The following values are all machine-learning estimates of the named functional's results, rather than calculations or measurements. Some random noise has been added.

This section concerns the Ag (001)/Al-terminated 211 MAX-type Ti$_2$AlC (0001) interface after the addition of 10.3 atoms/nm² of Cr (remark: not checked against measurements), whose relaxed interfacial work of separation in estimated r2SCAN is 2.1 J/m2.
Here the relaxed separation energy per unit area for the Ni (111)/rock salt-type ZrN (110) boundary decorated with Mg at 5.6 atoms per nm² (remark: this method has passed no lab check, and failed one on pairs that react) is given by estimated r2SCAN+rVV10 as 3.1 J/m2.
For Cl on Ge's site next to interstitial Ti in diamond-cubic Ge (Fd-3m), the E_bind (> 0 is attractive) for neutral pair from neutral constituents at the estimated HSE06 level of theory is 2.1 eV.
With the estimated r2SCAN functional, the segregation energy for a single Mn interstitial at the interface of ScSb (relaxed from COD 1527139) on Si (001) (remark: an idealized interface) works out to -1.7 eV.
In the case of the Nb (110)/TiO2-terminated cubic perovskite-type BaTiO$_3$ (001) interface after the addition of 1/4 ML of C (remark: not checked against measurements), the relaxed work of separation (impurity left on the energetically preferred surface) from estimated r2SCAN is 2.4 J/m2.
Evaluating the binding energy for neutral defects (positive = bound) for Si on Ga's site next to W on Ga's site in zinc-blende GaSb (F-43m) with estimated HSE06 gives about 0.5 eV.
For As occupying one Si site in the interfacial region of TiAl/SiGe (110) (remark: an idealized interface), we find the estimated r2SCAN dopant segregation energy (best interface site relative to the semiconductor interior, negative if the interface is preferred) to be -1.33 eV.
Using estimated r2SCAN, we find that the interface segregation energy (referenced to the dopant inside the semiconductor, negative if the best interface site attracts it) for a substitutional Be atom at the interface between Re and SiGe (110) (remark: an idealized interface) is about -1.29 eV.
In the case of the Na_Si–Ruᵢ complex in HfSiO₄ (I4₁/amd), the binding energy (positive if they attract) (between neutral defects) from estimated HSE06 is 7.8 eV.
What does estimated r2SCAN give for the energy of segregation (dopant at the optimal interface site minus dopant in the semiconductor) of the Au_i defect at the Si (001) face beneath a layer of Mg$_{0.8}$Al$_{0.2}$O$_{1.1}$ (remark: an idealized interface; a learned potential made the glass)? about -1.5 eV.
Q: What is the estimated r2SCAN dopant segregation energy (best interface site relative to the semiconductor interior, negative if the interface is preferred) for the Ti$_5$Si$_3$/Ge (110) interface with substitutional Si on the Ge site (remark: an idealized interface)? A: 0.0 eV.
The short answer is that the estimated r2SCAN+rVV10 relaxed film-substrate work of separation for the Al (111)/B-terminated aluminium diboride-type HfB$_2$ (0001) interface with S at an areal density of 11.8 nm^-2 (remark: this method has passed no lab check, and failed one on pairs that react) is 1.7 J/m2.
Within the estimated HSE06 approximation, the Eb (neutral defects, energy released on pairing) for interstitial C next to interstitial Cu in h-BN (P63/mmc) takes the value 4.32 eV.
For one Zr atom adsorbed on the sheet in the first coordination shell of a vacant W site in 1L-WSe$_2$ (remark: all defects neutral), the pair binding energy at the estimated HSE06 level of theory is about 6.4 eV.
